Approximate values: calculated results with some random noise added.

If approximate r2SCAN is used for a pair made of lanthanum on the zirconium site and nitrogen on the oxygen site in monoclinic ZrO2 (P21/c), the resulting lowest energy found relative to the nearest pair (charge -2, 4.05 Å apart) is about -0.24 eV.
Next is a pair made of substitutional aluminum and substitutional tellurium in Si, where approximate r2SCAN puts the lowest energy found relative to the nearest pair (charge +1, 4.52 Å apart) at about 0.86 eV.
The lowest energy found relative to the nearest pair (charge +4, 3.74 Å apart) for a pair made of carbon on the gallium site and a nitrogen vacancy in GaN (remark: C_Ga–v_N can rearrange into a lower defect), according to approximate r2SCAN, is 1.87 eV.
The value we adopt for the approximate r2SCAN lowest energy found relative to the nearest pair (charge 0, 2.52 Å apart) of a pair made of substitutional germanium and substitutional silicon in cubic diamond (C) is -2.9 eV.
If you need the lowest energy found relative to the nearest pair (charge +1, 3.79 Å apart) for a pair made of copper on the zinc site and an oxygen vacancy in ZnO, approximate r2SCAN gives about 1.07 eV.
Approximate r2SCAN lowest energy found relative to the nearest pair (charge +1, 3.85 Å apart) for a pair made of fluorine on the oxygen site and magnesium on the zinc site in InGaZnO4 (P2/m, ordered alloy): 0.5 eV.
Applied to a pair made of carbon on the oxygen site and indium on the hafnium site in monoclinic HfO2 (P21/c), approximate r2SCAN gives the lowest energy found relative to the nearest pair (charge -3, 3.84 Å apart) as 0.2 eV.
The predicted lowest energy found relative to the nearest pair (charge 0, 4.54 Å apart) for a pair made of lutetium on the hafnium site and tantalum on the hafnium site in monoclinic HfO2 (P21/c), using approximate r2SCAN, is 0.00 eV.
The lowest energy found relative to the nearest pair (charge +2, 5.35 Å apart) for Ge on Y's site next to Hf on Y's site in cubic Y2O3 (Ia-3), according to approximate r2SCAN, is about 0.17 eV.
For a pair made of silicon on the indium site and titanium on the indium site in cubic In2O3, the lowest energy found relative to the nearest pair (charge +2, 5.08 Å apart) expected from approximate r2SCAN is about 0.3 eV.
At the approximate r2SCAN level, the lowest energy found relative to the nearest pair (charge +1, 3.83 Å apart) for a pair made of carbon on the oxygen site and molybdenum on the indium site in bixbyite In2O3 (remark: a level of C_O–Mo_In may be missing) is about 1.7 eV.
We report the approximate r2SCAN lowest energy found relative to the nearest pair (charge -1, 4.23 Å apart) for a pair made of gallium on the aluminum site and nitrogen on the oxygen site in θ-Al2O3 as 0.38 eV.
For a system consisting of Ti on In's site next to a vacancy of O in bixbyite In2O3 (Ia-3), the approximate r2SCAN lowest energy found relative to the nearest pair (charge +3, 4.31 Å apart) is 0.15 eV.
[approximate r2SCAN] The lowest energy found relative to the nearest pair (charge 0, 4.19 Å apart) for N on O's site next to Ta on Hf's site in HfZrO4 (Pc, an ordered alloy) is 0.3 eV.
